{"formula": "amorphous Zr38Hf33La14Ti15 oxide", "xc": "ML-r²SCAN", "remark": "a learned potential made the glass", "static k value": 23}
{"formula": "Pt (001) deposited on LaAlO3 (10−14)", "xc": "ML-r²SCAN+rVV10 with HSE06 band edges", "electron injection barrier [eV]": 2.4}
{"formula": "cubic NbSe8Sn6Ta", "sg": "#216", "case": "absolute temperature 300 K", "xc": "ML-r²SCAN", "isotopically pure lattice thermal conductivity [W/m·K]": 0.8}
{"formula": "amorphous Al42Nb33Ti13Zr12 oxide", "xc": "ML-r²SCAN+rVV10", "remark": "a learned potential made the glass", "material density [g/cc]": 4.2}
{"formula": "tetragonal B2CPt2Sr", "sg": "#139", "xc": "ML-r²SCAN", "plasma energy ħω_p [eV]": 3.5}
{"formula": "cubic F6GeSn (111)", "sg": "#225", "xc": "ML-r²SCAN", "surface energy [J m-2]": 0.1}
{"formula": "orthorhombic Cu3GaNbRh2Zn11 (100)", "sg": "#62", "xc": "ML-RPBE", "RPBE E_ad(CO) [eV]": -1.2}
{"formula": "Fm-3m NdSe(100) on F-43m SiC(110)", "xc": "ML-r²SCAN+rVV10 with HSE06 band edges", "remark": "this method failed a lab check; 4f levels left out", "electron injection barrier [eV]": 0.8}